ML-r2SCAN+rVV10 predicts that Y2LaP3 (space group No. 164) has a density of electronic states at εF of 0.0596 per eV per atom.

ML-r2SCAN+rVV10 predicts that BaBi5Te6 (space group C2/m) has a density of electronic states at εF of 0.397 per eV per atom.